Machine-learning estimates, not calculations

At the ML-estimated r2SCAN+rVV10 level, P6_3mc GaN(10-10) covered by Fm-3m NdTe(100) (remark: this method failed a lab check: work of separation) shows a separation work of 1.4 J m⁻².
According to ML-estimated r2SCAN+rVV10, Fm-3m PaN(111) covered by Pnma HfSi(110) has a separation work of 2.7 J m⁻².
At the ML-estimated r2SCAN+rVV10 level, I-42d SiO2(001) covered by P6_3/mmc Mo2GaC(0001) (remark: this method failed a lab check: work of separation) shows a separation work of 2.5 J m⁻².
At the ML-estimated r2SCAN+rVV10 level, F-43m InSb(110) covered by Pm-3m YAg(110) (remark: this method failed a lab check: work of separation) shows a separation work of 1.7 J m⁻².
At the ML-estimated r2SCAN+rVV10 level, I-42d CdSnAs2(110) covered by Fm-3m NbN(100) (remark: this method failed a lab check: work of separation) shows a separation work of 1.2 J m⁻².
At the ML-estimated r2SCAN+rVV10 level, F-43m CdTe(110) covered by R-3m NaInS2(10-14) shows a separation work of 0.3 J m⁻².
According to ML-estimated r2SCAN+rVV10, Pt(111) in contact with Ta-ended TaN(0001) (ε-TaN type) (remark: this method has passed no lab check, and failed one on pairs that react) has an ideal work of separation (W_sep) of 6.4 J m⁻².
According to ML-estimated r2SCAN+rVV10, F-43m BeSe(110) covered by R-3m RbTbS2(10-14) has a separation work of 0.4 J m⁻².
According to ML-estimated r2SCAN+rVV10, I4/mmm NbPd3(112) covered by I4/mcm Mo5Si3(101) has a separation work of 4.2 J m⁻².
At the ML-estimated r2SCAN+rVV10 level, Cu(111) in contact with matlockite-structured LaOCl(001) (remark: this method failed a lab check: a work of adhesion's change between two substrates) shows an ideal work of separation (W_sep) of 0.5 J m⁻².
At the ML-estimated r2SCAN+rVV10 level, P63/mmc Be(10-10) on Pnma NiSi(111) shows a separation work of 3.3 J m⁻².
According to ML-estimated r2SCAN+rVV10, P6_3/mmc Be(0001) covered by P6_3/mcm Hf5Al3N(10-11) has a separation work of 2.9 J m⁻².
According to ML-estimated r2SCAN+rVV10, I4/mcm Ta2Ni(211) covered by Fm-3m Rh(110) has a separation work of 6.3 J m⁻².
At the ML-estimated r2SCAN+rVV10 level, P21/c Sr2B2O5(001) on Cc Cu2SiSe3(010) shows a separation work of 1.1 J m⁻².
At the ML-estimated r2SCAN+rVV10 level, P-6m2 ZrTe(10-10) on Fm-3m YSb(100) shows a separation work of 0.4 J m⁻².
According to ML-estimated r2SCAN+rVV10, Fm-3m Ni(100) covered by P6/mmm LaZn5(0001) has a separation work of 3.8 J m⁻².
According to ML-estimated r2SCAN+rVV10, Fd-3m Gd2Ti2O7(110) covered by P4_12_12 SiO2(100) has a separation work of 2 J m⁻².
According to ML-estimated r2SCAN+rVV10, Fd-3m LaRu2(100) covered by Pnnm CrB4(101) has a separation work of 3.4 J m⁻².
According to ML-estimated r2SCAN+rVV10, Pm-3m TiIr3(110) covered by P6_3/mmc Be(0001) has a separation work of 5.2 J m⁻².
According to ML-estimated r2SCAN+rVV10, Pnma SrTa2O6(101) covered by Fm-3m PbS(111) has a separation work of 1 J m⁻².
At the ML-estimated r2SCAN+rVV10 level, Pm-3m ScRh3(110) covered by Pnma Cr3C2(100) shows a separation work of 4.9 J m⁻².
According to ML-estimated r2SCAN+rVV10, Cu(001) on LaOBr(001) (matlockite structure) (remark: this method failed a lab check: a work of adhesion's change between two substrates) has an ideal work of separation (W_sep) of 0.4 J m⁻².
According to ML-estimated r2SCAN+rVV10, Fm-3m Co2MnGe(111) on Fm-3m MgO(100) (remark: this method failed a lab check: work of separation) has a separation work of 1.4 J m⁻².
According to ML-estimated r2SCAN+rVV10, P4/mmm Sr2Nb5O9(001) on Fm-3m Pt(110) has a separation work of 2.7 J m⁻².